Surrogate-model predictions for real and hypothetical materials

cobalt metagermanate (C2/c) / ML-r2SCAN+U / distance to the next valence band of its spin: 0.025 eV
FePtF6 (P3m1) / ML-r2SCAN / distance to the next valence band of its spin: 0.718 eV
Mn2Ag10Sb4S13 (I-42m) / ML-r2SCAN / distance to the next valence band of its spin: 0.013 eV
K2Pu2ZrS6 (C2/m) / ML-r2SCAN+rVV10 / distance to the next valence band of its spin: 0.017 eV
Sc2Cu2O5 (Pna2_1) / ML-r2SCAN / distance to the next valence band of its spin: 0.000 eV
Sn2PaNp3Cs4S14 (P1) / ML-r2SCAN+rVV10 / distance to the next valence band of its spin: 0.125 eV
Bi8Mn6O21 (Amm2) / ML-r2SCAN+U / distance to the next valence band of its spin: 0.062 eV
Ba3La3Gd3MnRu3O20 (C2/m) / ML-r2SCAN+U / distance to the next valence band of its spin: 0.045 eV
P7H11BrCuN2O (P-1) / ML-r2SCAN+rVV10 / distance to the next valence band of its spin: 0.042 eV
UPb2Na3Se6 (C2/m) / ML-r2SCAN / distance to the next valence band of its spin: 0.104 eV
CaPuBr6 (P-62m) / ML-r2SCAN+rVV10 / distance to the next valence band of its spin: 0.031 eV
PuLa2Cs3Te6 (C2/m) / ML-r2SCAN+rVV10 / distance to the next valence band of its spin: 0.022 eV
AlGaCu2Sr2O7 (Ima2) / ML-r2SCAN+U / distance to the next valence band of its spin: 0.001 eV
C14H20CoN10O8 (P-1) / ML-r2SCAN+rVV10 / distance to the next valence band of its spin: 0.072 eV
copper pyroarsenate (P1) / ML-r2SCAN+U / distance to the next valence band of its spin: 0.062 eV
U2Ac4Na3KS12 (C2/m) / ML-r2SCAN+rVV10 / distance to the next valence band of its spin: 0.035 eV